Surrogate-model predictions

Within ML-predicted HSE06, the interstitial Ta atom, q = +3 in GaAs (F-43m) (zinc-blende) is found to have a migration barrier of 1.79 eV.
Within ML-estimated HSE06, tin in place of one hafnium atom paired with a missing oxygen atom in ferroelectric orthorhombic HfO2 is found to have a complex binding energy for total charge -1 of 1.68 eV.